Machine-learning estimates, not calculations

## o-hafnium oxide in Pca21, no. 29, interstitial vanadium paired with P incorporated on the Hf sublattice
ML-predicted HSE06 results
remark: shallow levels aren't counted
E(−1/−2) - E_VBM: 4.71 eV